Estimates for ideal, clean interfaces

With ML-estimated r2SCAN+rVV10, we obtain for a film of R-3m Ca2AsI(0001) on Immm Li2PdO2(001) a work of separation of 0.19 J m⁻².
Calculations on a film of Imma Zn2SnO4(100) [spinel (110)] on R3m RbIO3(11-20) with ML-estimated r2SCAN+rVV10 yield a work of separation of 1.01 J m⁻².
Calculations on the W(110)/β-gallia-structured Al2O3(100) interface with ML-estimated r2SCAN+rVV10 (remark: this method failed a lab check: a work of adhesion's change between two substrates) yield a work of separation of 0.78 J m⁻².
With ML-estimated r2SCAN+rVV10, we obtain for a film of P6/mmm YSi2(10-10) on Pnma ZrPtGe(100) a work of separation of 3.5 J m⁻².
With ML-estimated r2SCAN+rVV10, we obtain for P6222 NbSi2(0001) on F-43m GaAs(100) (remark: this method failed a lab check: work of separation) a work of separation of 1.78 J m⁻².
Calculations on a film of P-3m1 HfSe2(0001) on Fdd2 Ag2O3(010) with ML-estimated r2SCAN+rVV10 yield a work of separation of 0.59 J m⁻².
With ML-estimated r2SCAN+rVV10, we obtain for Pnma Fe3C(010) on Pm-3m PrHg(111) a work of separation of 2.57 J m⁻².
Calculations on a film of I4/mcm V5Si3(110) on Im-3m Fe(110) with ML-estimated r2SCAN+rVV10 yield a work of separation of 5.29 J m⁻².
Calculations on a film of I4/mcm CoSn2(101) on Pm-3m TmMg(110) with ML-estimated r2SCAN+rVV10 yield a work of separation of 2.4 J m⁻².
Calculations on Pnma BaCO3(001) on R-3m KLaTe2(11-20) with ML-estimated r2SCAN+rVV10 yield a work of separation of 0.46 J m⁻².
Calculations on a film of P6_3/mmc Ho(10-10) on I4/m Ti4O5(100) with ML-estimated r2SCAN+rVV10 yield a work of separation of 2.9 J m⁻².
Calculations on a film of Fd-3m YIr2(100) on Fm-3m Pb(100) with ML-estimated r2SCAN+rVV10 yield a work of separation of 2.19 J m⁻².
Calculations on a film of Pnma SrRuO3(010) on Fm-3m Ac(100) with ML-estimated r2SCAN+rVV10 yield a work of separation of 4.99 J m⁻².
Calculations on R-3c NdAlO3(11-20) on P21/c Sr2B2O5(101) with ML-estimated r2SCAN+rVV10 yield a work of separation of 1.05 J m⁻².
Calculations on a film of F-43m TiNiSn(110) on P4_2/mnm MnF2(100) with ML-estimated r2SCAN+rVV10 yield a work of separation of 1.45 J m⁻².
With ML-estimated r2SCAN+rVV10, we obtain for a film of I4/mmm WSi2(001) on Pnma Ni3B(001) a work of separation of 4.7 J m⁻².